Estimated by a model fitted to DFT

surrogate r2SCAN+rVV10 run on Sc(0001) coating on Al-terminated Ti2AlC(0001) (211 MAX type) (remark: this method has passed no lab check, and failed one on pairs that react) finished: interface separation energy = 2.97 J/m²
surrogate r2SCAN+rVV10 run on P6/mmm TiB2(0001)/I-42m Zr3GeO8(001) interface (remark: this method failed a lab check: work of separation) finished: work of separation per unit area = 4.58 J/m²
surrogate r2SCAN+rVV10 run on Pnma Co2Si(001)/P-3m1 HfS2(0001) interface (remark: this method failed a lab check: work of separation) finished: work of separation per unit area = 0.96 J/m²
surrogate r2SCAN+rVV10 run on P-3m1 Sb2Te(0001)/Pnma PtSi(011) interface finished: work of separation per unit area = 0.81 J/m²
surrogate r2SCAN+rVV10 run on P63/mmc Sr(10-11)/Pmmn Cu3Al(001) interface finished: work of separation per unit area = 2.01 J/m²
surrogate r2SCAN+rVV10 run on I4/mcm Ni2B(110) on Pm-3m BaSnO3(100) (remark: this method failed a lab check: work of separation) finished: work of separation per unit area = 2.18 J/m²
surrogate r2SCAN+rVV10 run on Fm-3m Pd(111)/I4/mcm TiSb2(110) interface finished: work of separation per unit area = 3.57 J/m²
surrogate r2SCAN+rVV10 run on Fd-3m Ti2C(110)/P4/mbm Mo3B2(110) interface finished: work of separation per unit area = 6.35 J/m²
surrogate r2SCAN+rVV10 run on P212121 BaSiO3(001) on I41/a SrMoO4(101) finished: work of separation per unit area = 0.66 J/m²
surrogate r2SCAN+rVV10 run on P-3m1 TiSe2(0001) on Im-3m Mo(111) finished: work of separation per unit area = 2.06 J/m²
surrogate r2SCAN+rVV10 run on Cmcm FeAl6(001)/Fm-3m HfO2(111) interface (remark: this method failed a lab check: work of separation) finished: work of separation per unit area = 1.23 J/m²
surrogate r2SCAN+rVV10 run on P42/mnm TaO2(110) on P42/mnm IrO2(110) finished: work of separation per unit area = 2.71 J/m²
surrogate r2SCAN+rVV10 run on P63/mmc Ti2AlN(0001)/I4/mcm CuAl2(110) interface finished: work of separation per unit area = 4.01 J/m²
surrogate r2SCAN+rVV10 run on Pnnm Pd2B(101)/R3m NiS(11-20) interface finished: work of separation per unit area = 1.62 J/m²
surrogate r2SCAN+rVV10 run on I-42d ZnSnP2(100)/Amm2 BaTiO3(100) interface finished: work of separation per unit area = 0.64 J/m²
surrogate r2SCAN+rVV10 run on I-42m Cu2CdGeTe4(001)/Fm-3m CoO(100) interface finished: work of separation per unit area = 0.89 J/m²
surrogate r2SCAN+rVV10 run on Fm-3m Co(110)/Pnnm CrB4(001) interface finished: work of separation per unit area = 4.18 J/m²
surrogate r2SCAN+rVV10 run on P-3m1 La2O2Se(0001)/I41/amd CaCrO4(100) interface finished: work of separation per unit area = 0.89 J/m²
surrogate r2SCAN+rVV10 run on P63mc CdS(10-10)/Pa-3 MgSe2(100) interface finished: work of separation per unit area = 0.57 J/m²
surrogate r2SCAN+rVV10 run on Pd(001) coating on Pb-terminated PbTiO3(100) (tetragonal perovskite type) (remark: this method failed a lab check: a work of adhesion's change between two substrates) finished: interface separation energy = 1.18 J/m²
surrogate r2SCAN+rVV10 run on R-3m Sb2Te3(0001)/R-3m CaCN2(01-12) interface finished: work of separation per unit area = 0.31 J/m²
surrogate r2SCAN+rVV10 run on F-43m YNiBi(100)/I4/mmm Ca4Bi2O(001) interface finished: work of separation per unit area = 1.49 J/m²
surrogate r2SCAN+rVV10 run on I-4 Ni3P(101)/C2/m TaSb2(10-1) interface finished: work of separation per unit area = 1.89 J/m²
surrogate r2SCAN+rVV10 run on P4/mmm MnPt(001)/Fm-3m NbC(100) interface finished: work of separation per unit area = 2.98 J/m²
surrogate r2SCAN+rVV10 run on I4/mmm TiAl3(001)/Pm-3m LaPb3(100) interface finished: work of separation per unit area = 1.94 J/m²
surrogate r2SCAN+rVV10 run on Fm-3m TaN(100)/Pm-3m FeNi3(100) interface finished: work of separation per unit area = 3.46 J/m²
surrogate r2SCAN+rVV10 run on Fm-3m NiSi2(110)/P6/mmm TaB2(10-11) interface finished: work of separation per unit area = 2.3 J/m²
surrogate r2SCAN+rVV10 run on P63/mmc Cd(10-10)/P-42m AgIn5Se8(001) interface (remark: this method failed a lab check: work of separation) finished: work of separation per unit area = 0.59 J/m²
surrogate r2SCAN+rVV10 run on P4/mmm TiAl(001)/Fm-3m Ir2P(111) interface finished: work of separation per unit area = 5.13 J/m²
surrogate r2SCAN+rVV10 run on Pm-3m NiAl(111)/P63mc CdBr2(0001) [4H polytype] interface (remark: this method failed a lab check: work of separation) finished: work of separation per unit area = 0.76 J/m²
surrogate r2SCAN+rVV10 run on Pm-3m ZrIr3(100) on Pm-3m NbIr3(100) finished: work of separation per unit area = 8.01 J/m²
surrogate r2SCAN+rVV10 run on Rh(111) coating on N-terminated Ta2N(−12−11) (ε-Fe2N type) (remark: this method has passed no lab check, and failed one on pairs that react) finished: interface separation energy = 4.45 J/m²